| compound | symmetry | system | method | remark | result |
|---|---|---|---|---|---|
| Sn7Pd8PtC8O48 | P42nm | - | ML-DFT-r2SCAN | - | hole mass 8.6 m_e |
| Au18MgN6Se5O18 | P3 | - | ML-DFT-r2SCAN | - | shear modulus 10.4 GPa |
| TiMoC2 | R-3m | neutral C monovacancy, C-rich chemical potentials | ML-DFT-r2SCAN | - | defect formation energy -0.37 eV |
| barium selenide (100) with an iridium (111) overlayer | - | - | ML-r²SCAN+rVV10 with HSE06 band edges | this method failed a lab check | electron barrier 0.76 eV |
| amorphous Hf-La-Al-O (cation ratio Hf:La:Al = 58:24:18) | - | - | ML-r²SCAN with HSE06's shift | a learned potential made the glass; this method failed a lab check | estimated Tauc gap 5.59 eV |
| indium (001)/1L-phosphorene | - | - | ML-r²SCAN+rVV10 with HSE06 band edges | this method failed a lab check | electron barrier 0.35 eV |
| K4BeSbP | P3m1 | - | ML-r²SCAN+rVV10 | - | estimated band gap 1.24 eV |
| ordered Mg0.5Cd0.5Se | I-42d | temp. 300 K | ML-r²SCAN+rVV10 | - | isotopically pure lattice thermal conductivity 5.6 W/(m K) |